Surrogate-model predictions

- P-3m1 SrMg2As2(10-11) on Fm-3m Na2Te(110): estimated r²SCAN+rVV10 ideal work of separation (W_sep) 0.5 J m-2
- Bi4Se3(0001)/CaI2(0001) junction: estimated r²SCAN+rVV10 (remark: this method failed a lab check: work of separation) ideal work of separation (W_sep) 0.2 J m-2
- TiRe(110)/La2BiO2(101) junction: estimated r²SCAN+rVV10 ideal work of separation (W_sep) 2.1 J m-2
- Li3As(0001)/Si(111) junction: estimated r²SCAN+rVV10 ideal work of separation (W_sep) 1.2 J m-2
- InSb(111)B/Mg3Sb2(10-11) junction: estimated r²SCAN+rVV10 ideal work of separation (W_sep) 0.9 J m-2
- Pt3Sn(111) on LiF(110) (rock salt structure): estimated r²SCAN+rVV10 (remark: this method failed a lab check: a work of adhesion's change between two substrates) separation work 0.6 J m-2
- P3112 V6C5(0001) on Fm-3m Cu(100): estimated r²SCAN+rVV10 ideal work of separation (W_sep) 4 J m-2
- TcP3(100)/rhombohedral Al2O3(01-12) junction: estimated r²SCAN+rVV10 ideal work of separation (W_sep) 0.8 J m-2
- MoN(10-10)/Na(100) junction: estimated r²SCAN+rVV10 ideal work of separation (W_sep) 1.1 J m-2
- SrMnO3(110)/BaSrTi2O6(100) [perovskite (110)] junction: estimated r²SCAN+rVV10 ideal work of separation (W_sep) 2.2 J m-2
- FePt(001)/Ta2Ni(211) junction: estimated r²SCAN+rVV10 ideal work of separation (W_sep) 6.1 J m-2
- P63/mmc CrSb(10-10) on I-42d AgAlSe2(101): estimated r²SCAN+rVV10 (remark: this method failed a lab check: work of separation) ideal work of separation (W_sep) 0.9 J m-2
- Pm-3m HfRu(110) on P63/mmc YSF(10-10): estimated r²SCAN+rVV10 (remark: this method failed a lab check: work of separation) ideal work of separation (W_sep) 1.4 J m-2
- I4/mcm AgAuF4(112) on Pnma YF3(101): estimated r²SCAN+rVV10 ideal work of separation (W_sep) 0.6 J m-2
- PrMg(110)/WC(11-20) junction: estimated r²SCAN+rVV10 ideal work of separation (W_sep) 3.1 J m-2
- Fm-3m Co2MnGa(110) on Pm-3m TaIr3(100): estimated r²SCAN+rVV10 ideal work of separation (W_sep) 5.4 J m-2
- Pd(110)/SrNb2O6(010) junction: estimated r²SCAN+rVV10 (remark: this method failed a lab check: work of separation) ideal work of separation (W_sep) 1.2 J m-2
- LaNi2(111)/TmAu(100) junction: estimated r²SCAN+rVV10 ideal work of separation (W_sep) 2.7 J m-2
- SnO2(110)/LiZnN(110) junction: estimated r²SCAN+rVV10 ideal work of separation (W_sep) 1.4 J m-2
- TaN-ended Ta2N(−12−11) (ε-Fe2N type) with a Pt(001) overlayer: estimated r²SCAN+rVV10 (remark: this method has passed no lab check, and failed one on pairs that react) separation work 5.4 J m-2
- Pt6Si5(001)/AlSb(110) junction: estimated r²SCAN+rVV10 (remark: this method failed a lab check: work of separation) ideal work of separation (W_sep) 1.9 J m-2
- GaAs(111)A/SrMg2As2(0001) junction: estimated r²SCAN+rVV10 ideal work of separation (W_sep) 0.9 J m-2
- Nb3Au(100)/K2PdCl4(001) junction: estimated r²SCAN+rVV10 (remark: this method failed a lab check: work of separation) ideal work of separation (W_sep) 2.1 J m-2
- V2AlC(0001)/LuS(100) junction: estimated r²SCAN+rVV10 ideal work of separation (W_sep) 2.5 J m-2
- Hf2Te(100)/cubic CdS(110) junction: estimated r²SCAN+rVV10 (remark: this method failed a lab check: work of separation) ideal work of separation (W_sep) 1.3 J m-2
- ZrAl3(001)/ZrC(100) junction: estimated r²SCAN+rVV10 ideal work of separation (W_sep) 2.1 J m-2
- PdTe(10-11)/W2C(101) junction: estimated r²SCAN+rVV10 ideal work of separation (W_sep) 3 J m-2
- Pm-3m Ti3AlC(100) on P4/mbm YB4(100): estimated r²SCAN+rVV10 ideal work of separation (W_sep) 2.7 J m-2
- bcc W(100)/Y2C(0001) junction: estimated r²SCAN+rVV10 ideal work of separation (W_sep) 2.9 J m-2
- B-ended MgB2(10−14) (aluminium diboride type) with an Y(0001) overlayer: estimated r²SCAN+rVV10 (remark: this method has passed no lab check, and failed one on pairs that react) separation work 2.9 J m-2
- HoRh(100)/Co2FeAl(111) junction: estimated r²SCAN+rVV10 ideal work of separation (W_sep) 4.6 J m-2
- P63/mmc Mg(0001) on Imm2 SrSi6N8(110): estimated r²SCAN+rVV10 (remark: this method failed a lab check: work of separation) ideal work of separation (W_sep) 2.2 J m-2